crystal & space group & case & functional & remark & result \\
\hline
LaOCl(001)/Ca2Pt3O8(0001) & - & - & ML-r2SCAN+rVV10 with HSE06 band edges & - & valence band step from the substrate to the film -3.39 eV \\
Si20.8Al12.4Mg3.3O63.5 glass & - & - & ML-r2SCAN+rVV10 & a learned potential made the glass & Young's modulus of elasticity 86 GPa \\
In0.625Al0.0625Ga0.3125As0.8125Sb0.1875–Cd0.125Mg0.875Se heterointerface (substrate: InP(001)) & - & - & ML-HSE06 + spin-orbit coupling & this method failed a lab check & conduction band step from the first layer to the second layer 0.81 eV \\
rhombohedral Sb & R-3m & dilute solid solution of germanium & ML-r2SCAN+rVV10 & - & solution energy relative to the elemental solute 0.27 eV \\
monoclinic AsCuGa2O6(201) & C2 & - & ML-r²SCAN & - & valence band maximum below the vacuum level 5.82 eV \\
triclinic Cl2IIn & P-1 & - & ML-r2SCAN+rVV10 & - & effective mass (holes) 2.19 m_e \\
NaTaO3–Ca0.5Pb0.5ZrO3 heterointerface (substrate: K0.5Ag0.5NbO3(001)) & - & - & an ML model of a dielectric-dependent hybrid + spin-orbit coupling & this method failed a lab check & valence band step from the second layer to the first layer -1.21 eV \\
P20.5Al6.8Hf3.7O68.9 glass & - & - & ML-r2SCAN+rVV10 & a learned potential made the glass & density 3.09 g/cm3 \\
TaS2(0001) contact on perovskite CaSnO3(010) & - & - & ML-r2SCAN+rVV10 with HSE06 band edges & this method failed a lab check & E_c − E_F at the interface 2.77 eV \\
Si–Mg–O–N glass (34 at.% Si, 1.8 at.% Mg, 53.3 at.% O and 10.9 at.% N) & - & - & ML-r²SCAN & a learned potential made the glass & estimated gap with tail states 3.99 eV \\
β-Al0.5In0.25Ga1.25O3/β-Al0.75Ga1.25O3 on β-Al1.25In0.5Ga0.25O3(001) & - & - & an ML model of a dielectric-dependent hybrid + spin-orbit coupling & this method failed a lab check & valence band step from the second layer to the first layer 0.10 eV \\
monoclinic CaCu8Pb3Zn8 & C2/m & - & ML-r²SCAN & - & shear modulus G 28.3 GPa \\
CoSi2(111)–GaS monolayer interface & - & - & ML-r2SCAN+rVV10 with HSE06 band edges & this method failed a lab check & E_c − E_F at the interface 1.58 eV \\
tetragonal Cr2HTa3(215) & I-4m2 & - & ML-r²SCAN & - & E_surf 2.60 J/m2 \\
MoSbP & Pnma & (101) surface & ML-r²SCAN & - & WF 4.61 eV \\
monoclinic Al2Ru5Si3 & P21 & - & ML-r²SCAN & - & estimated E_gap 0.00 eV \\
Nb20.9Ba13.4O65.7 glass & - & - & ML-r2SCAN+rVV10 & a learned potential made the glass & formation energy -3.08 eV per atom \\
monoclinic AlLiO8TeW & P2 & - & ML-r²SCAN & - & clamped-ion permittivity ε_∞ computed with the r2SCAN functional 4.12 \\
monoclinic Ag2Ba3Si4 & C2/m & - & ML-r²SCAN & - & B_0 50.7 GPa \\
amorphous P89Ba11 oxynitride with 33% N & - & - & ML-r2SCAN with HSE06's shift & a learned potential made the glass; this method failed a lab check & estimated Tauc optical gap 5.73 eV \\
Ta15.4Ti11.8Nb3O69.7 glass & - & - & ML-r2SCAN with HSE06's shift & a learned potential made the glass; this method failed a lab check & estimated Tauc optical gap 4.25 eV \\
monoclinic B2CuO5Rb3 & Pm & - & ML-HSE & - & estimated E_gap 3.84 eV \\
tetragonal AgAlTe2 & I-42d & - & ML-r2SCAN, averaged at 300 K, over all directions & - & ⟨m_h*⟩ 0.58 m_e \\
hexagonal Ge4Rh6Sm & P-6m2 & - & ML-r²SCAN & - & B_0 197 GPa \\